Predictions of a model fitted to DFT:

Within ML-GW (G0W0 from r2SCAN), HgAl2SnBi4 (I-4) is found to have a predicted bandgap of 0.09 eV.
Within ML-r2SCAN+rVV10, two-layer Mg3Bi2S6 (remark: this method failed a lab check) is found to have a work of separation of 0.347 J m⁻².
monolayer BiOI on W(110) was studied in ML-r2SCAN+rVV10 with HSE06 band edges (remark: this method failed a lab check), where its n-type barrier height equals -0.61 eV.
The (1 1 0) surface plane of FeCo5 (Fm-3m) was studied in ML-RPBE, where its adsorption energy of atomic hydrogen at the GGA-RPBE level equals -0.42 eV.
RbMg(CO3)F (P-6c2) was studied in ML-r2SCAN, where its electronic part of the relative permittivity (εel) equals 2.28.
ZnS0.1875Se0.75Te0.0625/AlAs on AlAs0.75P0.25(001) was studied in ML-HSE06+SOC (remark: this method failed a lab check), where its band offset CBM(second layer) − CBM(first layer) equals 0.09 eV.
R3m Ga3PO7(11-20) deposited on P-3m1 hafnium disulfide (0001) was studied in ML-r2SCAN+rVV10 with HSE06 band edges, where its band offset VBM(film) − VBM(substrate) equals -1.85 eV.
Within ML-HSE06, KInBr4 (P-42c) is found to have a predicted bandgap of 4.19 eV.
Fm-3m calcium oxide (100) grown on C2/c yttrium orthosilicate (11-1) was studied in ML-r2SCAN+rVV10 (remark: this method failed a lab check), where its work of separation equals 1.02 J m⁻².
Within ML-HSE06+SOC, Y2SeO6 (P42/mnm) is found to have a mh* of 2.20 m0.
amorphous Ti0.6Al0.4O1.31N0.33 in contact with SiGe3 was studied in ML-r2SCAN with hybrid band edges (remark: a learned potential made the glass; this method failed a lab check), where its electron tunneling barrier equals 0.81 eV.
Within ML-r2SCAN+rVV10, amorphous niobium sodium oxynitride (Na/(Nb+Na) = 0.12, N/(N+O) = 0.21) (remark: a learned potential made the glass) is found to have a density (d) of 4.57 g/cm^3.
the Fm-3m Co2FeAl(100)/Fm-3m potassium chloride (100) interface, fit 2 was studied in ML-r2SCAN+rVV10 with HSE06 band edges (remark: this method failed a lab check), where its n-type barrier height equals 1.75 eV.
The (2-1-11) surface plane of Nb10Ge7 (P-31m) was studied in ML-r2SCAN, where its work function φ equals 4.26 eV.
A nitrogen substitutional on oxygen (N_O) in CeO2 (Fm-3m) (at the chemical potential limit most favorable to the defect) was studied in ML-r2SCAN with HSE06 band edges (remark: further charges may be stable), where its defect formation enthalpy with the Fermi energy at midgap equals 2.93 eV.
Within ML-r2SCAN+rVV10, Ba2NBr (R-3m) is found to have a mh* of 2.58 m0.
Ga3SnPd17Au3 (P-3m1) was studied in ML-r2SCAN, where its ΔHf equals -0.32 eV/atom.
RbEuZnSe3 (Cmcm) was studied in ML-r2SCAN+rVV10, where its predicted bandgap equals 0.00 eV.
Within ML-r2SCAN+U, SrNiCr2O8 (R-3) (temperature: 300 K) is found to have a lattice thermal conductivity κ_pure of isotopically pure material of 1.84 W/m·K.
the interface of indium phosphide with Ga0.625Al0.375As, strained to InP (110) was studied in ML-HSE06+SOC (remark: this method failed a lab check), where its band offset CBM(second layer) − CBM(first layer) equals 0.07 eV.
Se at infinite dilution in Zn (Im-3m) was studied in ML-r2SCAN, where its ΔH_sol (elemental solute reference) equals 0.69 eV.
Within ML-r2SCAN+rVV10 with HSE06 band edges, I-42d ZnSnAs2(110) on Fd-3m Mg2GeO4(110) is found to have a band offset VBM(film) − VBM(substrate) of 3.21 eV.
a-Ge0.26Se0.17S0.57 was studied in ML-r2SCAN+rVV10 (remark: a learned potential made the glass), where its ΔE_form equals -0.19 eV/atom.
BePt2S3 (I-4m2) was studied in ML-r2SCAN and r2SCAN+rVV10, where its electronic part of the relative permittivity (εel) equals 9.7.
RhTe on GaAs(001) was studied in ML-r2SCAN with HSE06 band edges (remark: this method failed a lab check), where its n-type barrier height equals 0.80 eV.
the YPb3–silicon(001) interface was studied in ML-r2SCAN with HSE06 band edges (remark: this method failed a lab check), where its n-type barrier height equals 0.16 eV.
the a-SiO2/a-HfO2 interface with Gd–Nb oxide interlayer (cation ratio 75:25) was studied in ML-r2SCAN (remark: a learned potential made the glass; this method failed a lab check; the HfO2 is largely crystalline), where its Vth shift equals -0.305 V.
Ba2Sr2Sb2S (I4/mmm) was studied in ML-r2SCAN+rVV10, where its predicted bandgap equals 0.89 eV.
the yttrium(0001)–calcium tungstate (001) interface was studied in ML-r2SCAN+rVV10 (remark: this method failed a lab check), where its work of separation equals 2.09 J m⁻².
The (0 0 1) surface plane of TmWSi (P4/nmm) was studied in ML-r2SCAN, where its r²SCAN adsorption energy of H equals -0.49 eV.
La5CdB3Rh4O18 (P2/c) was studied in ML-r2SCAN, where its electronic part of the relative permittivity (εel) equals 7.04.
the palladium(111)–gallium nitride (10−10) interface was studied in ML-r2SCAN+rVV10 with HSE06 band edges, where its n-type barrier height equals 1.77 eV.